Note: every value here is a machine-learned estimate of the named method's result; none was calculated or measured. Some random noise has been added.

The surrogate r2SCAN meta-GGA value of the interface segregation energy (referenced to the dopant inside the semiconductor, negative if the best interface site attracts it) for an extra Al atom between lattice sites sitting between the RuO2 film and the SiGe(100) surface (remark: an idealized interface) is -4.9 eV.
When the HfMo2 (relaxed from COD 1522747)/Si(100) heterointerface hosting the P_Si substitutional defect (remark: an idealized interface) is treated with surrogate r2SCAN meta-GGA, the energy of segregation (dopant at the optimal interface site minus dopant in the semiconductor) is about -1.6 eV.
For the Pt interstitial at the junction of alpha-FeSi2 (tetragonal) and SiGe(100) (remark: an idealized interface), surrogate r2SCAN meta-GGA gives the segregation energy (final minus initial energy as the dopant leaves the semiconductor interior for the best interface site) as -2.5 eV.
The value we adopt for the surrogate r2SCAN meta-GGA interface segregation energy (referenced to the dopant inside the semiconductor, negative if the best interface site attracts it) of an extra Mo atom between lattice sites at the interface between ZrGe (FeB type) and Ge(100) (remark: an idealized interface) is about -3.5 eV.
Density functional theory with surrogate r2SCAN meta-GGA puts the energy of segregation (dopant at the optimal interface site minus dopant in the semiconductor) for a single Hf interstitial at the plane of contact between Zr5Ge3 and Si(110) (remark: an idealized interface) at -1.51 eV.
